Machine-learning estimates, not calculations

| Compound | Symmetry | Case | Functional | Result |
|---|---|---|---|---|
| monoclinic ZrO2 | P2_1/c, No. 14 | Ti_Zr-Sb_Zr | ML-predicted HSE06 hybrid DFT | pair binding energy (positive means attraction) for (Sb_Zr-Ti_Zr)• from Sb_Zr• + Ti_Zr× 0.14 eV |
| wurtzite GaN | P63mc | Si on N's site next to W on Ga's site | ML-predicted HSE06 hybrid DFT | pair binding energy (positive means attraction) for (Si_N-W_Ga)× from Si_N′ + W_Ga• 1.38 eV |
| c-Si | - | interstitial vanadium paired with a substitutional Ca atom | ML-predicted HSE06 hybrid DFT | pair binding energy (positive means attraction) for (Ca_Si-vanadium_i)•• from Ca_Si× + vanadium_i•• 1.34 eV |
| cubic InP | F-43m, No. 216 | Si_In-Fe_In | surrogate HSE06 hybrid DFT | pair binding energy (positive means attraction) for Fermi level at the valence band maximum -0.01 eV |